These calculated values have been blurred a little, so none is exact.

If approximate r2SCAN is used for Mg migration by the vacancy mechanism in Ru (P63/mmc, hcp, on Ru's site, paired with a vacancy of Ru), the resulting highest saddle-point energy for solute jumps is about 1.38 eV.
Property: change in electron barrier height (ΔΦB,n); system: the P-for-Si substitution in layer 2 of a-Ni0.50(Si,Ge)0.50/Si0.5Ge0.5 interface sample 4 (site 1, NN: 3 Ge + 1 Si); approximate HSE06 (Ansatz, unrelaxed, k points: 2) value: -0.51 eV.
The table lists the approximate PBE0 transition level ε(+/0) measured from the VBM for the V_O-Mg_Al associate in rhombohedral lanthanum aluminate as about 4.0 eV.
Method: approximate r2SCAN; property: solute energy relative to the main interface site (Ge site, third atomic layer on the Ge side); structure: thallium occupying the germanium site at the interface of GaAs grown on (001)-oriented germanium (1.55×10¹⁴ cm⁻²); value: about 0.66 eV.
In the case of the Ta–vacancy pair moving on the Ti sublattice in anatase titanium dioxide (q = -3) (remark: The r2SCAN search in 96 sites also met a path whose top is at only about 2.3 eV), the migration barrier along [1 0 0] from approximate HSE06 is about 2.18 eV.
With exchange and correlation described by approximate r2SCAN, the lowest obtained energy ΔE_min at 4.21 Å defect spacing and charge +2, measured from the closest-pair configuration for the Ga_Mg-Al_Mg associate in MgO (magnesium oxide) is about 0.0 eV.
System: the Ga-for-Si substitution in layer 4 of a-Ti0.50(Si,Ge)0.50/Si0.5Ge0.5 interface sample 14 (site 1, NN: 2 Ge + 2 Si); functional: approximate r2SCAN (VASP, relaxed, force limit: 0.01); segregation energy E_seg from the bulk: about -0.60 eV.
The Eb (positive = bound) for n-type limit, EF = Ec obtained with approximate HSE06 for the P_Ge-P_Ge associate in quartz-type germanium dioxide (remark: the host may rearrange around P_Ge–P_Ge(0); the host may rearrange around P_Ge(-1)) is 0.54 eV.
Method: approximate r2SCAN+rVV10 with HSE06 band edges; property: φBn; structure: the Cu(111)–monolayer GeSe interface (remark: this method failed a lab check: a barrier's change between two contacts, against spectra); value: about 0.57 eV.
In the approximate r2SCAN (VASP, relaxed) description of the Sn-on-Si defect in atomic layer 4 (site 1, next to 4 Si atoms) of the Si/amorphous Ti0.50Si0.50 junction, sample 23, the segregation energy E_seg from the bulk is about 0.1 eV.
Checked the approximate r2SCAN energy to transfer the dopant from the GaAs interior to the interface for interstitial hydrogen at the interface of GaAs grown on (001)-oriented germanium (1.55×10¹⁴ cm⁻²) (remark: another sort of site lies lower) and got -0.35 eV.
